Output of a DFT surrogate for possibly hypothetical materials (not first-principles results)

[ML-r²SCAN] Ca4RhGe (space group C2/c): predicted band gap = 0.00 eV
[ML-RPBE] La2AgIn (space group Fm-3m), (1 1 0)-oriented surface: adsorption energy of O by RPBE = -2.49 eV
[ML-r2SCAN+rVV10] C9H6O4Be (space group P21/c): mean electron mass = 4.6 m_e
[ML-r²SCAN] amorphous Se-Y-As (37 at.% Y and 22 at.% As, balance Se) (remark: a learned potential made the glass): static dielectric constant = 19.3
[ML-r2SCAN+rVV10 with HSE06 band edges] P6/mmm BaAg5(0001) on R-3m NaLuS2(10-14) (remark: this method failed a lab check): electron barrier = 0.80 eV
[ML-r2SCAN+rVV10 with HSE06 band edges] HfGe2(010) deposited on Ca4Al6O13(100) (remark: this method failed a lab check): electron barrier = 1.11 eV
[ML-r²SCAN] Cu8Ga7CoO16 (space group P1): energy of formation = -1.29 eV/atom
[ML-r2SCAN+rVV10] La6PtS5 (space group C2/m): predicted band gap = 0.00 eV